Task: estimate the ML-r2SCAN shifted to the HSE06 gap result for La<sub>6</sub>Se<sub>3</sub>O<sub>11</sub>F<sub>8</sub> (P1).
Answer: ideal solar cell efficiency η (thickness L = 0.5 μm, direct absorption) 0 %

Task: estimate the ML-r2SCAN result for CuTe (P6<sub>3</sub>/mmc).
Answer: formation energy E<sub>f</sub> calculated with spin–orbit coupling (SOC) 0.0 eV atom⁻¹

Task: estimate the ML-r2SCAN+rVV10 shifted to the HSE06 gap result for AuSeO<sub>3</sub> (P-1).
Answer: absorption threshold for vertical transitions at α = 1 μm⁻¹ 2.3 eV

Q: What does ML-r2SCAN with HSE06 band edges give for a film of TiGa<sub>3</sub> on Ge(001) (remark: this method failed a lab check)?
A: The p-type barrier height is 0.2 eV.

Task: estimate the ML-r2SCAN result for Na<sub>3</sub>V<sub>6</sub>Cu<sub>19</sub>Au<sub>2</sub>O<sub>42</sub> (Pn-3).
Answer: reflectance at 650 nm 31 %

Q: What does ML-r2SCAN+rVV10 give for NaYTeS (R3m) (300 K)?
A: The κ<sub>L</sub> is 3.0 W/(m K).

Q: What does ML-r2SCAN and HSE06 give for Gd3ScO6 (Cmc21)?
A: The magnitude of the hydrostatic piezoelectric coefficient d<sub>h</sub> is 1.0 pC/N.

Q: What does ML-r2SCAN+rVV10 with HSE06 band edges give for a FeNi<sub>3</sub>(100) contact to ZnAl<sub>2</sub>S<sub>4</sub>(100) (remark: this method failed a lab check)?
A: The p-type barrier height is 2.2 eV.

Q: What does ML-r2SCAN give for the (100) surface plane of Lu<sub>2</sub>C<sub>3</sub> (Pnma)?
A: The isotropic part of the surface stress tensor (positive for tension) is 0.1 N/m.

Q: What does ML-r2SCAN give for Mg2Ti2Ca (P4/mbm)?
A: The ε″ (interband, 1.5 eV) is 30.

Q: What does ML-r2SCAN give for ScMg<sub>4</sub>N<sub>2</sub>S (P2/c)?
A: The ε″ (interband, 0.5 eV) is 9.

Q: What does ML-r2SCAN give for Ba<sub>2</sub>TaIr<sub>4</sub>Ge<sub>3</sub> (P-4m2)?
A: The Debye sound velocity v<sub>D</sub> is 2.3 km/s.